Sn2Ga2O5 in Pnma, no. 62 by ML-r²SCAN+rVV10 -> valence-band hole effective mass 1.30 m_e
Pa2Si2O9 in Pmmn, no. 59 by ML-r2SCAN -> valence-band hole effective mass 2.39 m_e
TmNa3Si2O7 in P63/mcm, no. 193 by ML-r2SCAN -> valence-band hole effective mass 2.53 m_e
GaOF in Pmn21, no. 31 by ML-r2SCAN -> valence-band hole effective mass 2.28 m_e
C14H11FNb2OTe in P-1 by ML-r²SCAN+rVV10 -> valence-band hole effective mass 7.8 m_e
Ba2BePN in P21/m by ML-r²SCAN+rVV10 -> valence-band hole effective mass 0.55 m_e
Bi3NaO4Br2 in Amm2, no. 38 by ML-r2SCAN -> valence-band hole effective mass 2.01 m_e
C14H10CdN6Zn in P-3m1, no. 164 by ML-r²SCAN+rVV10 -> valence-band hole effective mass 3.9 m_e
TaTe2AsH2O12 in C2221, no. 20 by ML-r2SCAN -> valence-band hole effective mass 3.18 m_e
CaScAgSe3 in Pnma by ML-r²SCAN+rVV10 -> valence-band hole effective mass 0.67 m_e
La4Ge2O7Se3 in I41/amd by ML-r2SCAN -> valence-band hole effective mass 1.27 m_e
ZrTi2GeRu2O9 in P3 by ML-r2SCAN -> valence-band hole effective mass 4.6 m_e
UAg2Cs2Se4 in C2/m, no. 12 by ML-r²SCAN+rVV10 -> valence-band hole effective mass 1.79 m_e
ScB3O6 in P63/mmc, no. 194 by ML-r²SCAN+U -> valence-band hole effective mass 2.02 m_e
ZnBeI4 in I222 by ML-r²SCAN+rVV10 -> valence-band hole effective mass 1.79 m_e
OsCr7Nd8O24 in P-1, no. 2 by ML-r²SCAN+U -> valence-band hole effective mass 5.9 m_e